Estimates, from a fitted model

ML-estimated highest Γ-point phonon frequency [meV]
In0.1Sn0.9Te: 9.73
Ti2Cu(VO5)2: 118
Sr2NiGe2S7: 57.8
K7Fe2B13H4O28: 249
Rb4CdP2: 42.1
TiCoAs: 40.7
Cs2NiSi2: 75.1
Cs2BaMn2Cd8P8: 40.5
Na4HgAs2: 33.0
NaSiNO: 134
Pt6N: 56.5
LiYS2: 40.4
Cs2KScF6: 61.1
Mn(CH3)2Br2: 328
Lu8In4CoO19: 86.3
Dy2ZnMnO6: 81.4
Na6Ge2S6O: 72.9
LiCoC2: 173
CaIr0.1Pt0.9O3: 81.9
SbH6C3SN2O4: 390
Ba3Ir2O7: 80.5
PrH6: 274
Y3Tl4W2Cl3O11: 106
Cl0.9F0.1 (No. 64): 85.5